Approximate values from a learned model for known or invented materials

At the ML-r2SCAN meta-GGA level, La5ScIn6 (Immm) shows a largest principal plasma frequency of 2.79 eV. According to ML-r2SCAN meta-GGA, Ta2MgHfGe2 (I4mm, no. 107) has a largest principal plasma frequency of 4.24 eV. According to ML-r2SCAN meta-GGA, ScPd2ZnAl2 (P-3m1) has a largest principal plasma frequency of 5.91 eV. At the ML-r2SCAN+rVV10 level, Sr3SiAl (Cmcm, no. 63) shows a largest principal plasma frequency of 2.87 eV.